| Formula | Theory | Remark | Energy of formation [eV atom⁻¹] |
|---|---|---|---|
| (ZrO2)0.543(La2O3)0.156(SiO2)0.243(MgO)0.058 glass | ML-r2SCAN+rVV10 | a learned potential made the glass | -3.5 |
| Cu10Si6B28C56 glass (3.048 g/cm3) | ML-r2SCAN+rVV10 | a learned potential made the glass | 0.4 |
| (Al2O3)0.67(Y2O3)0.21(La2O3)0.12 glass | ML-r2SCAN+rVV10 | a learned potential made the glass | -3.4 |
| Al0.57Y0.43O1.091N0.273 glass | ML-r2SCAN+rVV10 | a learned potential made the glass | -3.1 |
| amorphous Hf66Ba18Nb16 oxide | ML-r2SCAN+rVV10 | a learned potential made the glass | -3.5 |
| (In2O3)0.439(MgO)0.475(ZnO)0.086 glass | ML-r2SCAN+rVV10 | a learned potential made the glass | -2.1 |
| amorphous Co87P5Nb8 | ML-r²SCAN | a learned potential made the glass | 0.0 |
| (TiO2)0.674(ZrO2)0.221(Bi2O3)0.105 glass | ML-r2SCAN+rVV10 | a learned potential made the glass | -3.1 |